## Mg2Zn7Fe5RuPt3 in Immm
ML-DFT-r2SCAN results
cohesive energy per atom with spin-orbit coupling (SOC): 3.45 eV/atom

## Er$_{15}$Bi$_{16}$WO$_{48}$ in R3
ML-DFT-r2SCAN results
elastic modulus (E): 93 GPa

## La$_3$NiAlS$_7$ in P6$_3$
ML-DFT-r2SCAN results
c-axis electron effective mass: 4.3 m_e

## Ba$_4$CoRe$_2$O$_{12}$ in R-3m
ML-r2SCAN+U and HSE06 results
index of refraction (n): 2.14

## La$_{13}$Zn$_3$ in Amm2
ML-DFT-r2SCAN results
electrical resistivity times electron MFP: 32.1 ×10⁻¹⁶ Ω m²

## TiNiPt$_4$Ga$_2$ in P4/mmm
ML-DFT-r2SCAN results
C13: 181 GPa

## Ba$_6$PdAgAu$_2$ in R3
ML-DFT-r2SCAN results
remark: probably metallic, and in good metals electrons carry most of the heat
minimum phonon thermal conductivity: 0.220 W/(m·K)

## ordered Mg$_{0.5}$Zn$_{0.5}$Cd$_4$Sc$_3$ in P2$_1$/m
ML-DFT-r2SCAN results
cohesive energy per atom with spin-orbit coupling (SOC): 2.55 eV/atom

## TiVB in P321
ML-DFT-r2SCAN results
total magnetic moment per atom: 0.001 μB/atom

## ZrRhAl$_2$ in Cmcm
ML-DFT-r2SCAN results
reflectance at 650 nm: 56.9 %

## Mn$_2$GaGe in Amm2
ML-DFT-r2SCAN results
spin polarization of the current: 30 %

## Y$_3$Hf$_6$Mg$_{12}$Fe$_4$Si$_8$ in P1
ML-DFT-r2SCAN results
mean ε2 over 800–2500 nm (interband only, no Drude term): 31.6

## BaK$_2$SnS$_4$ in Ama2
ML-DFT-r2SCAN results
crystallographic density D$_x$: 3.17 g/cm^3

## Ir$_3$O$_5$(OH) in Pmn2$_1$
ML-DFT-r2SCAN results
cohesive energy of the solid: 4.93 eV/atom

## Ho2HfS5 in Pnma, at 300 K
ML-DFT-r2SCAN results
phonon frequency below which 50% of the heat is carried: 42.5 cm^-1

## Ba3ZnO4 in Pnma
ML-DFT-r2SCAN results
c-axis electron effective mass: 0.77 m_e